Learned estimates of DFT results for known or invented materials:

ML-r²SCAN+U run on TiRePb₂O₇ in Cmcm, no. 63 finished: effective hole mass = 2.20 mₑ
ML-r²SCAN+rVV10 run on Cs₈P₂S in Immm, no. 71 finished: effective hole mass = 1.93 mₑ
ML-r²SCAN+rVV10 run on Na₂Ba₂O₃ in R3̄m, no. 166 finished: effective hole mass = 2.65 mₑ
ML-r²SCAN+U+rVV10 run on Cs₂KNbCl₆ in C2/m, no. 12 finished: effective hole mass = 11.4 mₑ
ML-r²SCAN+rVV10 run on Cs₃Ac₂BiS₆ in C2/m, no. 12 finished: effective hole mass = 2.86 mₑ
ML-r²SCAN+rVV10, averaged at 300 K run on PbGe₂O₆ in P2₁2₁2, no. 18 finished: average effective mass of holes = 5.3 mₑ
ML-r²SCAN+U run on ZnCoO₃ in C2/c, no. 15 finished: effective hole mass = 3.19 mₑ
ML-r2SCAN meta-GGA run on BiGa(SO₃)₃ in P2₁2₁2₁, no. 19 finished: effective hole mass = 7.7 mₑ